Estimated by a model fitted to DFT

{"formula": "Pm(0001) on SrCl₂(111)", "xc": "ML-r2SCAN+rVV10", "remark": "this method failed a lab check: work of separation", "W_sep [J m⁻²]": 0.5}
{"formula": "Fd-3m LaRu2(100) on Fm-3m PtSn2(111)", "xc": "ML-r2SCAN+rVV10", "W_sep [J m⁻²]": 2.4}
{"formula": "Sr₂ZnN₂(110) on Sr₃Ti₂O₇(001)", "xc": "ML-r2SCAN+rVV10", "W_sep [J m⁻²]": 0.7}
{"formula": "WB₂(0001) on Co₂Al₉(101)", "xc": "ML-r2SCAN+rVV10", "W_sep [J m⁻²]": 4.8}
{"formula": "Nd₂O₃(01-11) on ε-GaSe(0001)", "xc": "ML-r2SCAN+rVV10", "W_sep [J m⁻²]": 0.4}
{"formula": "Aem2 Bi2TeO5(100) on Fm-3m HgF2(100)", "xc": "ML-r2SCAN+rVV10", "W_sep [J m⁻²]": 0.9}
{"formula": "La(001) on Ti-ended Ti2SnC(0001) (211 MAX structure)", "xc": "ML-r2SCAN+rVV10", "remark": "this method has passed no lab check, and failed one on pairs that react", "W_sep [J m⁻²]": 2.5}
{"formula": "Sn(100) on Y₅Ge₃(0001)", "xc": "ML-r2SCAN+rVV10", "W_sep [J m⁻²]": 1.9}
{"formula": "NbRh₃(111) on Na(110)", "xc": "ML-r2SCAN+rVV10", "W_sep [J m⁻²]": 1.6}
{"formula": "Hf₂Ge(101) on MgO₂H₂(0001)", "xc": "ML-r2SCAN+rVV10", "remark": "this method failed a lab check: work of separation", "W_sep [J m⁻²]": 0.7}
{"formula": "LaRu₂(111) on monoclinic MoO₂(100)", "xc": "ML-r2SCAN+rVV10", "W_sep [J m⁻²]": 2.1}
{"formula": "Ta-terminated TaB₂(0001) (aluminium diboride type) with a W(110) overlayer", "xc": "ML-r2SCAN+rVV10", "remark": "this method has passed no lab check, and failed one on pairs that react", "W_sep [J m⁻²]": 5.9}
{"formula": "Pd(111) on TiSi(110)", "xc": "ML-r2SCAN+rVV10", "W_sep [J m⁻²]": 4.1}
{"formula": "P63/mmc Os(10-11) on P-1 HfZrO4(001) [baddeleyite (001)]", "xc": "ML-r2SCAN+rVV10", "remark": "this method failed a lab check: work of separation", "W_sep [J m⁻²]": 2.1}
{"formula": "Sr(10-10) on c-BN(100)", "xc": "ML-r2SCAN+rVV10", "remark": "this method failed a lab check: work of separation", "W_sep [J m⁻²]": 2.8}
{"formula": "MoP(0001) on CeO₂(110)", "xc": "ML-r2SCAN+rVV10", "remark": "this method failed a lab check: work of separation", "W_sep [J m⁻²]": 2.4}
{"formula": "P4/mmm MnGa(001) on Imma Zn2SnO4(001) [spinel (100)]", "xc": "ML-r2SCAN+rVV10", "remark": "this method failed a lab check: work of separation", "W_sep [J m⁻²]": 2.3}
{"formula": "Ibam SiS2(010) on Cmc21 Bi2SiO5(100)", "xc": "ML-r2SCAN+rVV10", "W_sep [J m⁻²]": 0.3}
{"formula": "LaRh₂(100) on LaCuO₃(01-12)", "xc": "ML-r2SCAN+rVV10", "W_sep [J m⁻²]": 4.6}
{"formula": "ScGe(001) on FePt(100)", "xc": "ML-r2SCAN+rVV10", "W_sep [J m⁻²]": 3.6}
{"formula": "Ba(110) on W5Si3(101) (W5Si3 structure)", "xc": "ML-r2SCAN+rVV10", "remark": "this method has passed no lab check, and failed one on pairs that react", "W_sep [J m⁻²]": 2.1}
{"formula": "NaF(110) (rock salt type) with a Ce(111) overlayer", "xc": "ML-r2SCAN+rVV10", "remark": "this method failed a lab check: a work of adhesion's change between two substrates", "W_sep [J m⁻²]": 0.9}
{"formula": "Na(110) on FeRh(111)", "xc": "ML-r2SCAN+rVV10", "W_sep [J m⁻²]": 1.6}
{"formula": "P63/mmc PdTe(10-11) on R-3m RbHoS2(0001)", "xc": "ML-r2SCAN+rVV10", "remark": "this method failed a lab check: work of separation", "W_sep [J m⁻²]": 0.4}